InP<sub>0.625</sub>As<sub>0.375</sub>/Ga<sub>0.625</sub>In<sub>0.375</sub>As heterojunction on InP(110)
functional: ML-HSE06+SOC
remark: this method failed a lab check
conduction band offset of the second layer with respect to the first layer: -0.20 eV

In0.375Ga0.625As0.6875Sb0.3125/AlSb on InAs0.75P0.25(001)
functional: ML-HSE06+SOC
remark: this method failed a lab check
conduction band offset of the second layer with respect to the first layer: 1.00 eV

Ga<sub>0.5625</sub>In<sub>0.4375</sub>P/In<sub>0.3125</sub>Ga<sub>0.6875</sub>As<sub>0.25</sub>P<sub>0.75</sub> heterojunction on GaAs(001)
functional: ML-HSE06+SOC
remark: this method failed a lab check
conduction band offset of the second layer with respect to the first layer: -0.07 eV

InP<sub>0.25</sub>As<sub>0.75</sub>/Ga<sub>0.25</sub>In<sub>0.75</sub>As heterojunction on GaSb(110)
functional: ML-HSE06+SOC
remark: this method failed a lab check
conduction band offset of the second layer with respect to the first layer: -0.15 eV

Al<sub>0.9375</sub>Ga<sub>0.0625</sub>As<sub>0.375</sub>Sb<sub>0.625</sub>/Al<sub>0.1875</sub>In<sub>0.8125</sub>As heterojunction on CdTe(001)
functional: ML-HSE06+SOC
remark: this method failed a lab check
conduction band offset of the second layer with respect to the first layer: -0.87 eV

Al<sub>0.3125</sub>In<sub>0.6875</sub>As/Al<sub>0.375</sub>In<sub>0.625</sub>Sb heterojunction on AlAs<sub>0.0625</sub>Sb<sub>0.9375</sub>(001)
functional: ML-HSE06+SOC
remark: this method failed a lab check
conduction band offset of the second layer with respect to the first layer: 0.82 eV

Si0.40625Ge0.59375/Si0.03125Ge0.96875 on Si0.4375Ge0.5625(001)
functional: ML-HSE06+SOC
remark: this method failed a lab check
conduction band offset of the second layer with respect to the first layer: 0.17 eV

InP<sub>0.875</sub>As<sub>0.125</sub>/AlSb<sub>0.75</sub>As<sub>0.25</sub> heterojunction on AlP(110)
functional: ML-HSE06+SOC
remark: this method failed a lab check
conduction band offset of the second layer with respect to the first layer: 0.00 eV